Estimates, from a fitted model

Columns: ML-estimated formation enthalpy [eV/at.]; ML-estimated volume per atom [Å³]; ML-estimated Debye characteristic temperature [K]
HoB$_6$ | -0.44 9.7 614
CuH$_5$OCl | -0.53 10.6 284
Zr$_3$Ta$_6$Ag$_2$Pd$_{14}$ | -0.48 16.2 287
PtZn4 | -0.34 15.5 298
CuO$_6$ (space group Pnma, #62) | -0.06 13.3 266
CaFeSiClO$_4$ (space group C2/c, #15) | -2.66 13.5 481
PdPt$_3$ | -0.01 14.9 249
BiO$_{0.63}$Se$_{0.37}$I | -0.75 27 135
ordered LiSe$_{0.5}$S$_{1.5}$ | -0.76 19.2 300
MgS6O13 | -1.38 15.1 289
K$_4$TaCl$_3$O$_{12}$ | -1.16 16.5 248
CsKS | -1.32 36 163
K$_{10}$Te$_3$H$_4$ | -0.80 30 213
CsAl3S5 | -1.50 26 254
Tm2Mg2O5 | -3.56 11.7 486
Tm$_2$Al$_6$Ni$_3$H$_{30}$ | -0.14 8.3 518